crystal, symmetry, case, method, remark, result
AgCrO₆As, Pnma, (011) slab, ML-DFT (r2SCAN), -, γ_surf 0.4 J/m^2
Mo₃Ti₂N₆, P6₃/mcm, (0001) slab, ML-DFT (r2SCAN), -, γ_surf 2.0 J/m^2
Co2RhFe3, C2/m, (101) surface, ML-DFT (r2SCAN), -, work function φ 4.7 eV
a-Bi-B-O (cation ratio Bi:B = 83:17), -, -, ML-r2SCAN+rVV10, a learned potential made the glass, E-modulus 42 GPa
Bi(0001) on YAlO₃(001) (orthorhombic perovskite type), -, -, ML-r2SCAN+rVV10, this method failed a lab check, interfacial work of separation 0.4 J/m^2
Cr2As3, C2/m, "neutral Cr vacancy, Cr-rich", ML-DFT (r2SCAN), -, formation energy 1.7 eV
Re(0001) on KCl(110) (rock salt type), -, -, ML-r2SCAN+rVV10, this method failed a lab check, interfacial work of separation 0.5 J/m^2
AlCd₂AgS₄, P6̄m2, -, ML-DFT (r2SCAN), without LO-TO splitting, ω_max(Γ) 448 1/cm
SnNaSb, P6₃mc, (101̄0) slab, ML-r2SCAN+rVV10, -, γ_surf 0.6 J/m^2
"a-Ga–Si–S (10 at.% Ga, 22 at.% Si and 68 at.% S)", -, -, an ML model of a learned potential, -, ρ_mass 2.0 g/cm³
Ti2GaIn8, C2/m, -, ML-DFT (r2SCAN), -, predicted Eg 0.0 eV
In₂Co₃Ge₂, Immm, -, ML-DFT (r2SCAN), -, Drude plasma energy ħΩ_p 3.4 eV
Ni6SnSb, P4/mmm, (111) surface, ML-DFT (r2SCAN), -, γ_surf 1.6 J/m^2
KLaGeS4, R32, -, ML-r2SCAN+rVV10, -, predicted Eg 2.8 eV
AlNbTi, Pnma, -, ML-DFT (r2SCAN), -, E_form -0.3 eV/atom
LaAc2NpO8, P2/m, "Ac and Np on each other's sites, charge: 0", ML-DFT (r2SCAN), -, antisite pair formation energy (nearby sites) 2.6 eV